Calculated results with some random noise added

At the approximate HSE06 level, a complex of C at an O site and a H interstitial in bixbyite In2O3 (Ia-3) (remark: C_O–H_i(+7) may not be converged; C_O(+6) may not be converged) shows a pair binding energy (C_O(+6) + H_i(+1) → C_O–H_i(+7)) of -1.76 eV.